Estimates for ideal, clean interfaces

According to ML-r2SCAN+rVV10, the Ag(111)/YOF(0001) (rhombohedral oxyfluoride type) interface (remark: this method failed a lab check: a work of adhesion's change between two substrates) has a separation work of 0.5 J/m².
According to ML-r2SCAN+rVV10, SrMg2As2(10-11) on top of KGa3(112) has an ideal work of separation (W_sep) of 0.8 J/m².
At the ML-r2SCAN+rVV10 level, RbO(011) on top of c-BN(110) shows an ideal work of separation (W_sep) of 0.6 J/m².
At the ML-r2SCAN+rVV10 level, CoCr2O4(100) on top of KMgF3(100) shows an ideal work of separation (W_sep) of 1.1 J/m².
At the ML-r2SCAN+rVV10 level, SrHg(110) on top of CuScO2(11-22) (remark: this method failed a lab check: work of separation) shows an ideal work of separation (W_sep) of 1.9 J/m².
At the ML-r2SCAN+rVV10 level, ScAl3(100) on top of δ-NbN(100) shows an ideal work of separation (W_sep) of 2 J/m².
According to ML-r2SCAN+rVV10, Ni3Si(110) on top of Pt2Si(112) has an ideal work of separation (W_sep) of 3.7 J/m².
According to ML-r2SCAN+rVV10, the Pt(001)/C(0001) (graphite structure) interface (remark: this method failed its lab check) has a separation work of 0.5 J/m².
At the ML-r2SCAN+rVV10 level, fcc Co(111) on top of YPt3(111) shows an ideal work of separation (W_sep) of 3.4 J/m².
At the ML-r2SCAN+rVV10 level, the CoAl(110)/LaInO3(010) (orthorhombic perovskite type) interface (remark: this method failed a lab check: a work of adhesion's change between two substrates) shows a separation work of 2.4 J/m².
At the ML-r2SCAN+rVV10 level, the La(001)/MgB-terminated MgB2(10−14) (aluminium diboride type) interface (remark: this method has passed no lab check, and failed one on pairs that react) shows a separation work of 2.4 J/m².
At the ML-r2SCAN+rVV10 level, hexagonal C(0001) on top of ThGe(100) shows an ideal work of separation (W_sep) of 0.4 J/m².